ML estimates for known or invented materials:

[ML-r2SCAN+rVV10] Sn4Bi3Te (I4/mmm): unscreened intraband plasma energy = 6.8 eV
[ML-DFT-r2SCAN] Pd3ZnB (Cmmm): unscreened intraband plasma energy = 4.7 eV
[ML-DFT-r2SCAN] Rh2PdSn4 (R-3m): unscreened intraband plasma energy = 5.7 eV
[ML-DFT-r2SCAN] Ba2CoGeAl6 (R-3m): unscreened intraband plasma energy = 2.5 eV
[ML-DFT-r2SCAN] Al3Zn12GaCu8 (Pmmm): unscreened intraband plasma energy = 6.9 eV
[ML-DFT-r2SCAN] TiPd3In2 (P4/mmm): unscreened intraband plasma energy = 4.2 eV
[ML-DFT-r2SCAN] Zr3Mn2Rh (R3): unscreened intraband plasma energy = 2.2 eV
[ML-DFT-r2SCAN] Sr2Pd4AuSb3 (P-4m2): unscreened intraband plasma energy = 4.3 eV
[ML-DFT-r2SCAN] PdCu2Nb4 (C2/m): unscreened intraband plasma energy = 4.4 eV
[ML-DFT-r2SCAN] Ca3Ti5Ge10Bi12 (Imm2): unscreened intraband plasma energy = 2.4 eV
[ML-DFT-r2SCAN] Ta3Nb4W4 (C2/m): unscreened intraband plasma energy = 6.5 eV
[ML-DFT-r2SCAN] CaCuAg3 (I4mm): unscreened intraband plasma energy = 5.8 eV
[ML-DFT-r2SCAN] Y2Hf2Sn2N (I4/mmm): unscreened intraband plasma energy = 2.8 eV
[ML-DFT-r2SCAN] BaNi2ZnS (P-4m2): unscreened intraband plasma energy = 2.9 eV
[ML-DFT-r2SCAN] LaPd6Sb (P4/mmm): unscreened intraband plasma energy = 3.3 eV
[ML-DFT-r2SCAN] CuSc5S4 (C2/m): unscreened intraband plasma energy = 2.6 eV
[ML-DFT-r2SCAN] La2CoRuGe2 (Pmc21): unscreened intraband plasma energy = 1.8 eV
[ML-DFT-r2SCAN] Tb5Ga3 (I4/mcm): unscreened intraband plasma energy = 1.9 eV
[ML-DFT-r2SCAN] YSi2Zn2 (I4/mmm): unscreened intraband plasma energy = 5.9 eV
[ML-DFT-r2SCAN] V2RhC (P63/mmc): unscreened intraband plasma energy = 4.5 eV
[ML-DFT-r2SCAN] Y5Al2FePt2Au (Cm): unscreened intraband plasma energy = 2.4 eV
[ML-DFT-r2SCAN] Ca2Hf5TaNi4Pd14 (Cmmm): unscreened intraband plasma energy = 2.9 eV
[ML-DFT-r2SCAN] RuPt2Al (P4/mmm): unscreened intraband plasma energy = 5.7 eV
[ML-DFT-r2SCAN] Ba2MgCu3As4 (P-4m2): unscreened intraband plasma energy = 4.0 eV